# Neural-network predictions for known or invented materials (not first-principles results)

[ML-r2SCAN+rVV10 with HSE06 band edges] PdCoO2(0001) (R-3m)/AlSb(111)B (F-43m) interface, fit 2 (remark: this method failed a lab check): n-type Schottky barrier = 1.02 eV